These calculated values have been blurred a little, so none is exact

Crystal & Space group & System & Method & Remark & Binding energy of the complex (C$_{O}^{-}$ + C$_{O}^{0}$ ⇌ (C$_{O}$-C$_{O}$)$^{-}$, positive means attraction) [eV] \\
\hline
HfO2 & Pca21 & C on O's site next to C on O's site & approximate HSE06 & a level of C_O–C_O may be missing & 3.64 \\